| formula | theory | remark | valence band discontinuity ΔE$_v$ (positive if higher in SrSn$_{0.75}$Ti$_{0.25}$O$_3$) [eV] |
|---|---|---|---|
| SrTi$_{0.25}$Sn$_{0.75}$O$_3$/Ca$_{0.5}$Pb$_{0.5}$Hf$_{0.75}$Ti$_{0.25}$O$_3$ heterostructure grown on BiSc$_{0.5}$In$_{0.5}$O$_3$(001) | an ML model of a dielectric-dependent hybrid+SOC | this method failed a lab check | -1.41 |